Estimated by a model fitted to DFT

[ML-HSE06] HfO2 (Pca21), substitutional Nb on the Hf site directly beside the C-on-O substitution: binding energy (positive if they attract) (Fermi level at mid-gap) = 1.54 eV